Learned estimates of DFT results for materials that may not exist:

We ran ML-DFT-r2SCAN on SRbC2 in Pnma and found that its valence-band hole effective mass is 2.75 m_0.
We ran ML-DFT-HSE06 on Al2VO4(AsO4) in P2_1/c and found that its estimated E_gap is 4.79 eV.
We ran ML-r2SCAN+U on BaSrCo3F10 in P2_1/c and found that its bulk modulus B is 68 GPa.
When a BaSnF6 (01-12)/PtCoO2 (01-12) junction is calculated with ML-r2SCAN+rVV10 (remark: this method failed a lab check), the work of separation is 0.73 J/m^2.